Machine-learning estimates for known or invented materials:

[ML-DFT-r2SCAN] orthorhombic Tl₂IrO₅ (space group Pnna): J_s = 0.002 T
[ML-r2SCAN shifted to the HSE06 gap] tetragonal Li₂AuSbO₄ (space group I4̄2m): Abbe value = 14.0
[ML-r2SCAN+U+rVV10 shifted to the HSE06 gap] triclinic K₂MoBr₄Cl₂ (space group P1̄): ideal solar cell efficiency for a 0.5 μm thick absorber with direct absorption only = 21.1 %
[ML-DFT-r2SCAN] orthorhombic CaPd₂Ni (space group Pnma): ε_2^inter(1.5 eV) = 23.3
[ML-DFT-r2SCAN] LaYCo2Si2C (space group Cm): resistivity scaling figure of merit ρλ for the best axis = 17.5 ×10⁻¹⁶ Ω m²
[ML-DFT-r2SCAN] tetragonal MgNi₄Si₆ (space group I4̄2m): reflectance at a wavelength of 550 nm = 47.0 %
[ML-r2SCAN+rVV10] triclinic C₈H₂₆Br₆O₄Se₄Te (space group P1̄): energy separation ΔE to the next valence band = 0.037 eV
[ML-DFT-r2SCAN] orthorhombic ScZrNi₂Zn₄ (space group Amm2): elastic modulus c11 = 159 GPa